# A fitted model's guesses for possibly hypothetical materials (not first-principles results)

With ML-HSE06 + SOC, we obtain for Ga0.4375In0.5625Sb/InP0.625As0.375, coherently strained to (001)-oriented Al0.5625Ga0.4375Sb (remark: this method failed a lab check) a band offset CBM(InAs0.375P0.625) − CBM(In0.5625Ga0.4375Sb) of -0.47 eV.

With ML-HSE06 + SOC, we obtain for Cd0.5Hg0.5Se/Al0.6875In0.3125Sb, coherently strained to (001)-oriented GaSb (remark: this method failed a lab check) a band offset CBM(In0.3125Al0.6875Sb) − CBM(Hg0.5Cd0.5Se) of 1.58 eV.

With ML-HSE06 + SOC, we obtain for Al0.125Ga0.875As0.8125P0.1875/MgSe0.5S0.5, coherently strained to (110)-oriented GaAs (remark: this method failed a lab check) a band offset CBM(MgS0.5Se0.5) − CBM(Al0.125Ga0.875As0.8125P0.1875) of 0.26 eV.

With ML-HSE06 + SOC, we obtain for GaAs0.8125Sb0.1875/In0.5Al0.5As on AlAs0.875Sb0.125(001) (remark: this method failed a lab check) a band offset CBM(In0.5Al0.5As) − CBM(GaAs0.8125Sb0.1875) of 0.17 eV.

Calculations on Al0.1875Ga0.8125As0.9375Sb0.0625/In0.375Al0.625As0.375P0.625, coherently strained to (001)-oriented GaAs with ML-HSE06 + SOC (remark: this method failed a lab check) yield a band offset CBM(In0.375Al0.625As0.375P0.625) − CBM(Al0.1875Ga0.8125As0.9375Sb0.0625) of 0.04 eV.

Calculations on Si0.03125Ge0.96875/Si0.6875Ge0.3125 on Si0.5Ge0.5(001) with ML-HSE06 + SOC (remark: this method failed a lab check) yield a band offset CBM(Si0.6875Ge0.3125) − CBM(Si0.03125Ge0.96875) of -0.40 eV.

With ML-HSE06 + SOC, we obtain for Ga0.625In0.375P/Al0.6875Ga0.3125As0.9375P0.0625, coherently strained to (001)-oriented GaAs (remark: this method failed a lab check) a band offset CBM(Al0.6875Ga0.3125As0.9375P0.0625) − CBM(In0.375Ga0.625P) of 0.03 eV.

Calculations on Zn0.4375Hg0.5625S/ZnSe, coherently strained to (110)-oriented Hg0.5625Zn0.4375S with ML-HSE06 + SOC (remark: this method failed a lab check) yield a band offset CBM(ZnSe) − CBM(Hg0.5625Zn0.4375S) of 1.08 eV.

With ML-HSE06 + SOC, we obtain for Cd0.3125Zn0.6875Se/ZnTe0.25Se0.75, coherently strained to (110)-oriented GaAs (remark: this method failed a lab check) a band offset CBM(ZnSe0.75Te0.25) − CBM(Zn0.6875Cd0.3125Se) of 0.37 eV.

With ML-HSE06 + SOC, we obtain for Ge0.71875Si0.28125/Ge0.6875Si0.3125, coherently strained to (001)-oriented Si0.4375Ge0.5625 (remark: this method failed a lab check) a band offset CBM(Si0.3125Ge0.6875) − CBM(Si0.28125Ge0.71875) of -0.02 eV.

Calculations on MgSe/Al0.1875Ga0.8125As0.125P0.875 on GaAs(001) with ML-HSE06 + SOC (remark: this method failed a lab check) yield a band offset CBM(Al0.1875Ga0.8125As0.125P0.875) − CBM(MgSe) of -0.30 eV.

Calculations on Ga0.8125Al0.1875N/InP, coherently strained to (0001)-oriented GaN with ML-HSE06 + SOC (remark: this method failed a lab check) yield a band offset CBM(InP) − CBM(Al0.1875Ga0.8125N) of -0.59 eV.

With ML-HSE06 + SOC, we obtain for Al0.25Ga0.75As0.875P0.125/In0.8125Al0.1875As0.3125P0.6875, coherently strained to (001)-oriented GaAs (remark: this method failed a lab check) a band offset CBM(In0.8125Al0.1875As0.3125P0.6875) − CBM(Al0.25Ga0.75As0.875P0.125) of -0.28 eV.

Calculations on GaAs/In0.375Al0.5625Ga0.0625As, coherently strained to (110)-oriented Sn with ML-HSE06 + SOC (remark: this method failed a lab check) yield a band offset CBM(In0.375Al0.5625Ga0.0625As) − CBM(GaAs) of 0.49 eV.

With ML-HSE06 + SOC, we obtain for GaSb0.125As0.875/Al0.8125Ga0.1875As0.9375P0.0625, coherently strained to (110)-oriented GaAs (remark: this method failed a lab check) a band offset CBM(Al0.8125Ga0.1875As0.9375P0.0625) − CBM(GaAs0.875Sb0.125) of 0.17 eV.

Calculations on Si0.59375Ge0.40625/In0.5Ga0.5As0.125P0.875 on GaAs(001) with ML-HSE06 + SOC (remark: this method failed a lab check) yield a band offset CBM(In0.5Ga0.5As0.125P0.875) − CBM(Si0.59375Ge0.40625) of 0.40 eV.